Estimated by a model fitted to DFT

NbC (100) grown on ZrB12 (111)
functional: surrogate r2SCAN+rVV10
work of interfacial separation: 2.96 J/m²

CuSe2 (101) grown on PdSb2 (110)
functional: surrogate r2SCAN+rVV10
work of interfacial separation: 1.1 J/m²